Surrogate-model predictions

Calculations on the MoGe$_2$ (100) [Pnma]/BaS$_3$ (100) [P$\bar{4}$2$_1$m] interface with ML-predicted r²SCAN+rVV10 (remark: this method failed a lab check: work of separation) yield a work of separation of 1.52 J/m².
With ML-predicted r²SCAN+rVV10, we obtain for the interface between Pd (001) and B-terminated aluminium diboride-structured NbB$_2$ (0001) (remark: this method has passed no lab check, and failed one on pairs that react) a work of separation of 4.26 J/m².
Calculations on the MgCu$_2$ (111) [Fd$\bar{3}$m]/KErTe$_2$ (10$\bar{1}$4) [R$\bar{3}$m] interface with ML-predicted r²SCAN+rVV10 (remark: this method failed a lab check: work of separation) yield a work of separation of 1.2 J/m².
With ML-predicted r²SCAN+rVV10, we obtain for the interface between Os (0001) and orthorhombic perovskite-structured LaScO$_3$ (100) (remark: this method failed a lab check: a work of adhesion's change between two substrates) a work of separation of 1.65 J/m².
With ML-predicted r²SCAN+rVV10, we obtain for P63/mmc Tc(0001) on I-42d ZnCN2(110) (remark: this method failed a lab check: work of separation) a work of separation of 1.27 J/m².
With ML-predicted r²SCAN+rVV10, we obtain for the Pb (100) [Fm$\bar{3}$m]/ScAl$_3$ (111) [Pm$\bar{3}$m] interface a work of separation of 1.34 J/m².
With ML-predicted r²SCAN+rVV10, we obtain for the PdGe (111) [Pnma]/MgAu (110) [Pm$\bar{3}$m] interface a work of separation of 2.07 J/m².
With ML-predicted r²SCAN+rVV10, we obtain for the TaO$_2$ (100) [P4$_2$/mnm]/CaMg$_2$Bi$_2$ (10$\bar{1}$1) [P$\bar{3}$m1] interface (remark: this method failed a lab check: work of separation) a work of separation of 0.63 J/m².
With ML-predicted r²SCAN+rVV10, we obtain for Immm Nb3B4(001) on R-3m RbSmSe2(10-14) (remark: this method failed a lab check: work of separation) a work of separation of 1.56 J/m².
Calculations on the Nb$_2$C (100) [Pnma]/ZrRh$_3$ (100) [Pm$\bar{3}$m] interface with ML-predicted r²SCAN+rVV10 yield a work of separation of 4.38 J/m².
Calculations on the Mo (110) [Im$\bar{3}$m]/AuI (001) [P4$_2$/ncm] interface with ML-predicted r²SCAN+rVV10 (remark: this method failed a lab check: work of separation) yield a work of separation of 1.35 J/m².
With ML-predicted r²SCAN+rVV10, we obtain for the Mo$_5$Si$_3$ (110) [I4/mcm]/Pd (111) [Fm$\bar{3}$m] interface a work of separation of 4.7 J/m².
With ML-predicted r²SCAN+rVV10, we obtain for the PtTe (0001) [R$\bar{3}$m]/TiSi$_2$ (021) [Cmcm] interface a work of separation of 0.86 J/m².
With ML-predicted r²SCAN+rVV10, we obtain for the interface between CoAl (110) and Ga$_2$O$_3$ (11$\bar{2}$0) (corundum type) (remark: this method failed a lab check: a work of adhesion's change between two substrates) a work of separation of 2.02 J/m².
With ML-predicted r²SCAN+rVV10, we obtain for the MgMoN$_2$ (10$\bar{1}$0) [P6$_3$/mmc]/CrGeTe$_3$ (0001) [R$\bar{3}$] interface a work of separation of 0.94 J/m².
Calculations on the Ni (100) [Fm$\bar{3}$m]/CoGa$_3$ (001) [P4$_2$/mnm] interface with ML-predicted r²SCAN+rVV10 yield a work of separation of 3.82 J/m².
With ML-predicted r²SCAN+rVV10, we obtain for the Pd (110) [Fm$\bar{3}$m]/GaPO$_4$ (10$\bar{1}$2) [P3$_1$21] interface (remark: this method failed a lab check: work of separation) a work of separation of 1.55 J/m².
With ML-predicted r²SCAN+rVV10, we obtain for the Na (110) [Im$\bar{3}$m]/PrOBr (001) [P4/nmm] interface (remark: this method failed a lab check: work of separation) a work of separation of 0.25 J/m².
With ML-predicted r²SCAN+rVV10, we obtain for Fm-3m Rh2P(100) on Pnma SrSnO3(101) (remark: this method failed a lab check: work of separation) a work of separation of 2.96 J/m².
With ML-predicted r²SCAN+rVV10, we obtain for P-31m Ta2N(10-10) on Pnma NiSi(001) a work of separation of 3.96 J/m².
With ML-predicted r²SCAN+rVV10, we obtain for the Ni$_2$B (110) [I4/mcm]/CdSnAs$_2$ (110) [I$\bar{4}$2d] interface (remark: this method failed a lab check: work of separation) a work of separation of 2.73 J/m².
With ML-predicted r²SCAN+rVV10, we obtain for the W (110) [Im$\bar{3}$m]/Zr$_9$S$_2$ (101) [I4$_1$/amd] interface a work of separation of 4.17 J/m².
Calculations on the Er (0001) [P6$_3$/mmc]/Ti$_2$O (10$\bar{1}$0) [P$\bar{3}$m1] interface with ML-predicted r²SCAN+rVV10 yield a work of separation of 3.4 J/m².
With ML-predicted r²SCAN+rVV10, we obtain for the interface between Y (0001) and ζ-Fe2N-structured Mo$_2$C (110) (remark: this method has passed no lab check, and failed one on pairs that react) a work of separation of 3.62 J/m².
Calculations on P4/mmm FePd(001) on P-3m1 Co2AlSi2(01-11) with ML-predicted r²SCAN+rVV10 yield a work of separation of 5.18 J/m².
With ML-predicted r²SCAN+rVV10, we obtain for the Ca (110) [Fm$\bar{3}$m]/Nb$_3$Al$_2$C (110) [P4$_1$32] interface a work of separation of 2.21 J/m².
With ML-predicted r²SCAN+rVV10, we obtain for the Ba$_3$As$_2$O$_8$ (0001) [R$\bar{3}$m]/Cs$_2$O (0001) [R$\bar{3}$m] interface a work of separation of 0.29 J/m².
With ML-predicted r²SCAN+rVV10, we obtain for Fd-3m ZnFe2O4(100) on Pnma SrHfO3(010) a work of separation of 2.26 J/m².
Calculations on the V$_2$B$_3$ (010) [Cmcm]/LaLuO$_3$ (100) [Pnma] interface with ML-predicted r²SCAN+rVV10 (remark: this method failed a lab check: work of separation) yield a work of separation of 2.03 J/m².
With ML-predicted r²SCAN+rVV10, we obtain for the V (110) [Im$\bar{3}$m]/CdCl$_2$ (0001) [R$\bar{3}$m] interface (remark: this method failed a lab check: work of separation) a work of separation of 1.82 J/m².
With ML-predicted r²SCAN+rVV10, we obtain for the PrMg (110) [Pm$\bar{3}$m]/Si (100) [Fd$\bar{3}$m] interface (remark: this method failed a lab check: work of separation) a work of separation of 2.68 J/m².
Calculations on the BaNb$_4$O$_6$ (100) [P4/mmm]/TaRu (110) [P4/mmm] interface with ML-predicted r²SCAN+rVV10 yield a work of separation of 4.02 J/m².